Estimated by a model fitted to DFT

| Crystal | Symmetry | Case | Functional | Migration barrier [eV] |
|---|---|---|---|---|
| zincblende ZnTe | - | vacancy-mediated copper diffusion on the zinc sublattice, q=-2 | estimated hybrid DFT (HSE06) | 1.22 |
| bulk 2H-WSe2 | - | scandium interstitial migration, q=+1 | ML-hybrid DFT (HSE06) | 1.51 |
| ZnSe | F-43m | Cu migration by the interstitial mechanism, zinc-blende, charge +2 | ML-DFT (r2SCAN) | 0.35 |
| Al2O3 | R-3c | Y migration by the interstitial mechanism, corundum, charge +3 | estimated hybrid DFT (HSE06) | 3.81 |
| wurtzite GaN | - | molybdenum interstitial migration, q=0 | ML-DFT (r2SCAN) | 1.66 |
| GaSb | F-43m | Ge migration by the interstitial mechanism, zinc-blende, charge -2 | ML-hybrid DFT (HSE06) | 0.96 |
| 4H-SiC | - | vacancy-mediated nitrogen diffusion on the silicon sublattice, q=+2 | ML-predicted DFT (r2SCAN) | 6.84 |
| zincblende GaP | - | manganese interstitial migration, q=0 | ML-predicted hybrid DFT (HSE06) | 0.55 |
| β-Ga2O3 | - | palladium interstitial migration, q=0 | ML-estimated DFT (r2SCAN) | 0.31 |
| diamond-cubic Ge | - | nickel interstitial migration, q=+2 | ML-estimated DFT (r2SCAN) | 0.41 |
| YOF | R-3m | W migration by the interstitial mechanism, rhombohedral, charge +4 | surrogate hybrid DFT (HSE06) | 1.87 |
| MoS2 | P63/mmc | H migration by the interstitial mechanism, bulk 2H, charge +1 | ML-predicted DFT (r2SCAN) | 0.54 |